Estimates from a network trained on simulations (not simulated directly)

When Mn2YV (space group P4/mmm, No. 123) is calculated with ML-r2SCAN, the interband ε2 at 3 eV is 13.8.

When NiPdAg4 (space group C2/m) is calculated with ML-r2SCAN, the interband ε2 at 3 eV is 8.8.

When MgTi4Au5 (space group P-6m2, No. 187) is calculated with ML-r2SCAN, the interband ε2 at 3 eV is 10.6.

We ran ML-r2SCAN on Cr2Ni5Ru (space group Immm, No. 71) and found that its interband ε2 at 3 eV is 19.3.

When Ca3Hf3MgSi4Ag7 (space group Pmmn) is calculated with ML-r2SCAN, the interband ε2 at 3 eV is 11.9.

We ran ML-r2SCAN on Ga2MnAl (space group Ia-3, No. 206) and found that its interband ε2 at 3 eV is 21.9.

We ran ML-r2SCAN on LaMgPdZr2 (space group Imm2, No. 44) and found that its interband ε2 at 3 eV is 11.3.

When NdVGe2 (space group Cmcm, No. 63) is calculated with ML-r2SCAN, the interband ε2 at 3 eV is 15.2.

We ran ML-r2SCAN on Ti4AlN2 (space group Cmcm, No. 63) and found that its interband ε2 at 3 eV is 13.3.

We ran ML-r2SCAN on YMg2S3 (space group P-3m1, No. 164) and found that its interband ε2 at 3 eV is 0.532.

We ran ML-r2SCAN on CaBaMgNi (space group P4mm, No. 99) and found that its interband ε2 at 3 eV is 6.03.

When UAuGe (space group P6_3/mmc, No. 194) is calculated with ML-r2SCAN, the interband ε2 at 3 eV is 12.9.

When Mg2Be3Si (space group R-3m, No. 166) is calculated with ML-r2SCAN, the interband ε2 at 3 eV is 14.4.

We ran ML-r2SCAN on TaPt3 (space group P6_3/mmc, No. 194) and found that its interband ε2 at 3 eV is 29.4.

When VCo5 (space group P-3) is calculated with ML-r2SCAN, the interband ε2 at 3 eV is 23.8.

We ran ML-r2SCAN on Hf4PdAlB2 (space group P-6m2) and found that its interband ε2 at 3 eV is 12.1.